Within ML-r2SCAN with HSE06 band edges, Pd incorporated on the Sc sublattice in scandia (No. 12) (remark: further charges may be stable) is found to have a (−/0) CTL above the VBM of 2.7 eV. Within ML-r2SCAN with HSE06 band edges, N incorporated on the Sb sublattice in RuSbP (No. 31) (remark: further charges may be stable) is found to have a (−/0) CTL above the VBM of 0.6 eV. Mg incorporated on the Al sublattice in Al2SbAs (No. 122) was studied in ML-HSE06 hybrid DFT (remark: further charges may be stable), where its (−/0) CTL above the VBM equals 0.1 eV. Within ML-HSE06 hybrid DFT, Pm incorporated on the Cu sublattice in LaCuO2 (No. 166) (remark: further charges may be stable; 4f levels left out) is found to have a (−/0) CTL above the VBM of 3.2 eV. O on P's site in ZnP2 (P21/c) was studied in ML-DD-RSH-CAM (remark: further charges may be stable), where its (−/0) CTL above the VBM equals 1.0 eV. Within ML-HSE06 hybrid DFT, a F vacancy in potassium hexafluorostannate (No. 164) (remark: further charges may be stable) is found to have a (−/0) CTL above the VBM of 6.0 eV. Within ML-r2SCAN+rVV10 with HSE06 band edges, Li incorporated on the Cd sublattice in MgCdSe2 (No. 156) (remark: further charges may be stable) is found to have a (−/0) CTL above the VBM of 0.5 eV. Sn on Bi's site in Cs3Bi2Br9 (P-3m1) was studied in ML-r2SCAN+rVV10 with HSE06 band edges (remark: further charges may be stable), where its (−/0) CTL above the VBM equals 1.7 eV. Li on Ca's site in CaF2 (Pnma) was studied in ML-HSE06 hybrid DFT (remark: further charges may be stable), where its (−/0) CTL above the VBM equals 1.1 eV. N incorporated on the S sublattice in copper zinc germanium sulfide (No. 31) was studied in ML-HSE06 hybrid DFT (remark: further charges may be stable), where its (−/0) CTL above the VBM equals 0.5 eV. Within ML-DD-RSH-CAM, Mg incorporated on the Ga sublattice in AlGa3N4 (No. 186) (remark: further charges may be stable) is found to have a (−/0) CTL above the VBM of 0.8 eV. A Cu-on-In antisite defect in Cu2InScS4 (No. 82) was studied in ML-r2SCAN with HSE06 band edges (remark: further charges may be stable), where its (−/0) CTL above the VBM equals 0.9 eV.